These calculated values have been blurred a little, so none is exact

1. zinc-blende SiGe [F-43m], Sn on Ge's site next to a vacancy of Si, an ordered alloy: approximate HSE06 (-1/-2) defect level above the top of the valence band 0.31 eV
2. Ge-I, Al–vacancy pair (V<sub>Ge</sub>–Al<sub>Ge</sub>): approximate HSE06 (remark: Al_Ge–v_Ge(-2) may not be converged) (-2/-3) defect level above the top of the valence band 0.38 eV
3. C [Fd-3m], Sn on C's site next to Sn on C's site: approximate HSE06 (remark: Sn_C–Sn_C(+2) may not be converged; Sn_C–Sn_C(+1) may not be converged) (+2/+1) defect level above the top of the valence band 1.22 eV
4. bixbyite In<sub>2</sub>O<sub>3</sub>, H interstitial next to a F interstitial (H<sub>i</sub>–F<sub>i</sub>): approximate HSE06 (+1/0) defect level above the top of the valence band 0.45 eV